compound  symmetry  case  method  remark  result
monoclinic BaSrP4O12  P21/c, No. 14  -  ML-r²SCAN  -  hole effective mass 25.0 m0
amorphous Si58Y33Ti9 oxide  -  -  ML-r²SCAN  a learned potential made the glass  formation energy per atom -3.23 eV per atom
SnSeS  P3m1  -  ML-r2SCAN+rVV10, without spin-orbit coupling, averaged at 300 K, over all directions  -  direction-averaged hole mass 0.89 m0
tetragonal Cr13Te2Pd6W3  I4mm, No. 107  -  ML-r²SCAN  -  ΔHf 0.02 eV per atom
Zr(0001) on WO3(−101) (monoclinic tungsten trioxide structure)  -  -  ML-r2SCAN+rVV10 with HSE06 band edges  -  Schottky barrier to the conduction band -0.01 eV
amorphous Al64Au32Ti4 oxide  -  -  ML-r²SCAN  a learned potential made the glass  static dielectric constant ε0 11.2
monoclinic YMn8Fe4 intermetallic  Cm, No. 8  -  ML-r²SCAN  -  ωp 1.62 eV
trigonal Sr3SeS2  P-3m1, No. 164  at 300 K  ML-r2SCAN+rVV10  -  lattice thermal conductivity κ_pure of isotopically pure material 8.3 W/mK
monoclinic NaW2SbO8  C2, No. 5  -  ML-HSE06  -  ion-clamped dielectric constant 4.15
orthorhombic Zn2Si8Ni3Bi8Pd  Fmmm, No. 69  -  ML-r²SCAN  -  bulk modulus 69 GPa
a-Al24.5Hf8.4Si5.4O56.1N5.5  -  -  ML-r2SCAN+rVV10  a learned potential made the glass  E-modulus 148 GPa
stack of two ThNI monolayers  -  -  ML-r2SCAN+rVV10  this method failed a lab check  ideal work of separation 0.277 J m-2
tetragonal SnGeSeS4  I-42m, No. 121  -  ML-r2SCAN+rVV10  without LO-TO splitting  ω_max(Γ) 418 cm-1
Cu3Au(111)/baddeleyite-type HfO2(−111)  -  -  ML-r2SCAN+rVV10 with HSE06 band edges  -  Schottky barrier to the conduction band 2.10 eV
rhombohedral Nb4HfAl15 intermetallic  R-3m, No. 166  V_{Al} migration, path: the easiest  ML-r2SCAN on a learned potential's paths  -  migration energy barrier 0.72 eV
tetragonal Si11As4  P-4m2, No. 115  -  ML-r²SCAN  -  ion-clamped dielectric constant 11.7
Ti2In5/AlGaSb2(110) interface  -  -  ML-r2SCAN with HSE06 band edges  this method failed a lab check  Schottky barrier to the conduction band 0.45 eV
Rh(111)/Y2SiO5(001)  -  -  ML-r2SCAN+rVV10 with HSE06 band edges  -  Schottky barrier to the conduction band 3.71 eV
a-Al-Ti-O (cation ratio Al:Ti = 68:32)  -  -  ML-HSE06  a learned potential made the glass  predicted Eg including tail states 4.35 eV
Ca3ZnTiWO9  P3m1  -  ML-HSE06  -  ion-clamped dielectric constant 4.33
trirutile-type NiTa2O6  -  neutral point defect V_{Ni}, Ni-rich  ML-r2SCAN+U  -  E_form 5.32 eV
PdCoO2(0001) (R-3m) on an Ag2SiS3(001) (P21/c) substrate  -  -  ML-r2SCAN+rVV10 with HSE06 band edges  this method failed a lab check  Schottky barrier to the conduction band 0.80 eV
hexagonal ZrLa3 intermetallic  P63/mmc, No. 194  neutral point defect V_{La}, La-rich  ML-r²SCAN  -  E_form 1.54 eV
interface of β-(Al0.75In0.25)2O3 with β-Al0.25In0.25Ga1.5O3 grown on β-Al0.5In0.25Ga1.25O3(010)  -  -  an ML model of a dielectric-dependent hybrid with spin–orbit coupling  this method failed a lab check  barrier height for electrons going from β-Al1.5In0.5O3 to β-Al0.25In0.25Ga1.5O3 -0.82 eV
orthorhombic GeOs2O6 (110)  Pbcn, No. 60  -  ML-r²SCAN  -  electron work function 5.87 eV
triclinic Na3PbFe2(PO4)3  P-1, No. 2  -  ML-r2SCAN+U, with HSE06's ε∞  -  total (electronic + ionic) dielectric constant 12.6
a-Sr-Si-Al-O (cation ratio Sr:Si:Al = 40:39:21)  -  -  an ML model of a learned potential  -  density 3.39 g/cm³
a-Se-Ge-As (31 at.% Ge and 26 at.% As, balance Se)  -  -  ML-r2SCAN+D3  a learned potential made the glass  formation energy per atom -0.06 eV per atom
Ra2ZnAs2  Cmc21  -  ML-r2SCAN+rVV10  -  hole effective mass 0.49 m0
trigonal Sn2AsSe  P-3m1, No. 164  -  ML-HSE06  -  predicted E_gap 0.00 eV
monoclinic KTl3S2 (potassium thallium sulfide)  C2/m, No. 12  (10-1) face  ML-r2SCAN+rVV10  -  valence band maximum below the vacuum level 3.89 eV
AuSi2Sb3  Cc  (101) surface  ML-r²SCAN  -  electron work function 4.63 eV